Estimates, from a fitted model

For each compound: ML-estimated formation enthalpy per atom [eV per atom]; ML-estimated melting point [K]; ML-estimated θ_D [K]
TbScGe2O7, -2.91 1894 464
Zr2CN4, -1.20 1928 380
K2CaS2 (potassium calcium sulfide), -1.74 1363 292
Li2Mo3O10 (lithium molybdenum oxide), -2.09 932 336
Rb2Se2O7, -1.28 657 206
KCuBr3 (potassium copper bromide), -1.12 674 140
Li2MnCrO5 (lithium manganese chromium oxide), -2.14 1311 498
Lu3BO6, -3.63 2370 401
AlIn2, 0.01 515 168
intermetallic Ni2Hg, 0.06 1179 240
H2SO3, -1.04 295 269
ReH4NS4, -0.27 543 201
Ga4Sn4SO17, -1.96 1529 450
BiHCl6, -0.63 344 136
KAg9S5 (potassium silver sulfide), -0.26 1093 169
Ag2MoS4 (silver molybdenum sulfide), -0.35 863 175